Formula	Space group	Case	Method	Result
CuHfSi	Pnma	(210)-oriented surface	ML-RPBE	adsorption energy of N by RPBE -1.14 eV
FeHf₅Sb₂	I4/mcm	(112)-oriented surface	ML-BEEF-vdW, on RPBE's structures	adsorption energy of CO by BEEF-vdW -2.76 eV
AsC₃Zr₄	P6₃/mmc	(101̄1)-oriented surface	ML-RPBE	adsorption energy of H by RPBE -0.93 eV
Li₅MnN₄	Pmmn	(110)-oriented surface	an ML model of the study of adsorption in HSE06 (starting from r²SCAN's structures)	adsorption energy of S by HSE06 -0.82 eV